These calculated values have been blurred a little, so none is exact.

At the approximate HSE06 + spin-orbit coupling level, the hole barrier from the first layer into the second for the In0.1875Ga0.8125As–InAs heterointerface on a (110) InP substrate is -0.09 eV.
Turning to the Mg0.1875Zn0.8125O–ZnO heterointerface on a (0001) Mg0.1875Zn0.8125O substrate (remark: this method failed a lab check: barrier for holes), the approximate HSE06 + spin-orbit coupling hole barrier from the first layer into the second amounts to about 0.0 eV.
The table lists the approximate HSE06 + spin-orbit coupling hole barrier from the first layer into the second for AlN/In0.0625Ga0.9375N on In0.1875Al0.8125N(0001) (remark: this method failed a lab check: barrier for holes) as about -0.5 eV.
System: the Si0.03125Ge0.96875–AlAs0.5625P0.4375 heterointerface on a (110) GaAs substrate; functional: approximate HSE06 + spin-orbit coupling; hole barrier from the first layer into the second: about 1.4 eV.
For the Zn0.75Cd0.25S0.75Te0.25–Hg0.5625Zn0.125Mg0.3125S0.875Se0.125 heterointerface on a (001) GaAs substrate, we find the approximate HSE06 + spin-orbit coupling hole barrier from the first layer into the second to be 0.59 eV.
In the approximate HSE06 + spin-orbit coupling description of ZnTe/Hg0.3125Mg0.6875Se on ZnTe(001), the hole barrier from the first layer into the second is about 0.74 eV.
The value we adopt for the approximate HSE06 + spin-orbit coupling hole barrier from the first layer into the second of In0.5Ga0.5As/Al0.5625Ga0.4375As0.625Sb0.375 on In0.5Ga0.5As(001) is -0.18 eV.
The hole barrier from the first layer into the second for the In0.25Al0.5Ga0.25N–In0.0625Ga0.9375N heterointerface on a (0001) GaN substrate (remark: this method failed a lab check: barrier for holes), according to approximate HSE06 + spin-orbit coupling, is about 0.12 eV.
Turning to the SrSnO3–Ba0.5Ca0.5ZrO3 heterointerface on a (001) Ba0.5Ca0.5ZrO3 substrate, the approximate dielectric-dependent hybrid + spin-orbit coupling hole barrier from the first layer into the second amounts to about -0.16 eV.
In the case of AlAs0.625Sb0.375/In0.5625Al0.4375As0.6875Sb0.3125 on InP(001), the hole barrier from the first layer into the second from approximate HSE06 + spin-orbit coupling is about -0.24 eV.
Question: For In0.9375Al0.0625P/InAs0.3125P0.6875 on InP(001), what is the hole barrier from the first layer into the second in approximate HSE06 + spin-orbit coupling? Answer: about -0.22 eV.
Approximate HSE06 + spin-orbit coupling | the Cd0.8125Mg0.1875S0.8125Te0.1875–Zn0.5625Mg0.4375Se heterointerface on a (110) InP substrate | hole barrier from the first layer into the second | about 0.0 eV
The approximate HSE06 + spin-orbit coupling value of the hole barrier from the first layer into the second for the In0.0625Al0.6875Ga0.25N–Al0.0625Ga0.9375N heterointerface on a (0001) GaN substrate (remark: this method failed a lab check: barrier for holes) is about -0.18 eV.
Evaluating the hole barrier from the first layer into the second for the In0.5Al0.5As–Al0.25Ga0.75As0.5Sb0.5 heterointerface on a (001) InP substrate with approximate HSE06 + spin-orbit coupling gives about -0.6 eV.
At the approximate HSE06 + spin-orbit coupling level, the hole barrier from the first layer into the second for the ZnS0.4375Se0.5625–Al0.25Ga0.75As heterointerface on a (110) GaAs substrate is about -0.91 eV.
Next is the In0.125Al0.875As–AlAs heterointerface on a (001) AlAs substrate, where approximate HSE06 + spin-orbit coupling puts the hole barrier from the first layer into the second at 0.21 eV.
